These calculated values have been blurred a little, so none is exact.

Our approximate HSE06 estimate of the metastable (+/0) thermodynamic transition level below the conduction band edge for a defect pair of a Mg-on-Cu substitution and a Mg-on-Cu substitution (MgCu–MgCu) in red copper oxide (Cu2O) (Pn-3m) (remark: the host may rearrange around Mg_Cu–Mg_Cu(0)) is about 1.16 eV.
Question: For a defect pair of a N-on-O substitution and a Ca-on-Al substitution (NO–CaAl) in α-aluminum(III) oxide (R-3c) (remark: the host may rearrange around Ca_Al–N_O(+2)), what is the metastable (3+/2+) thermodynamic transition level below the conduction band edge in approximate HSE06? Answer: 8.07 eV.
Approximate HSE06 puts the metastable (+/0) thermodynamic transition level below the conduction band edge for a defect pair of H at an interstitial site and a Zn-site vacancy (H_i–V_Zn) in indium gallium zinc oxide (InGaZnO4) (P2/m, compositionally ordered alloy) (remark: the host may rearrange around v_Zn–H_i(+1)) at about 2.16 eV.
Estimated metastable (0/−) thermodynamic transition level below the conduction band edge for a defect pair of F at an interstitial site and a Sc-on-Zr substitution (F_i–Sc_Zr) in m-zirconium(IV) oxide (remark: Sc_Zr–F_i(0) can rearrange into a lower defect; the host may rearrange around Sc_Zr–F_i(0); Sc_Zr–F_i can rearrange into a lower defect) (approximate HSE06): 3.31 eV.
We consider Cl on O's site next to Ga on Zr's site in monoclinic ZrO2 (P21/c), for which the approximate HSE06 metastable (+/0) thermodynamic transition level below the conduction band edge is about 4.21 eV.
Evaluating the metastable (2+/+) thermodynamic transition level below the conduction band edge for a defect pair of a N-site vacancy and a Be-on-Ga substitution (VN–BeGa) in gallium mononitride (GaN) with approximate HSE06 gives 2.16 eV.
The approximate HSE06 data give the metastable (3+/2+) thermodynamic transition level below the conduction band edge for a defect pair of a Mg-site vacancy and a N-on-O substitution (VMg–NO) in magnesium monoxide (MgO) (remark: N_O–v_Mg(+3) can rearrange into a lower defect; N_O–v_Mg can rearrange into a lower defect) as 5.69 eV.
The approximate HSE06 number for the metastable (2−/3−) thermodynamic transition level below the conduction band edge of a defect pair of a Ge-on-Y substitution and an Al-on-Y substitution (GeY–AlY) in cubic yttrium sesquioxide (remark: some electrons of Al_Y–Ge_Y(-3) may be the host's own) is 0.22 eV.
Estimated metastable (+/0) thermodynamic transition level below the conduction band edge for H at an interstitial site (H_i) in zircon-type hafnium(IV) silicate (approximate HSE06): about 0.97 eV.
Evaluating the metastable (0/−) thermodynamic transition level below the conduction band edge for B on C's site next to interstitial C in 4H-SiC (P63mc) with approximate HSE06 gives 0.70 eV.
